# Values estimated by a neural network for known or invented materials (not simulated directly)

We ran ML-r2SCAN+rVV10 on C6H4AgN5 (space group P-1) and found that its bulk modulus B0 is 21.3 GPa.
When monoclinic AgCuIn2Te4 (space group P2_1) is calculated with ML-DFT-r2SCAN, the bulk modulus B0 is 44.8 GPa.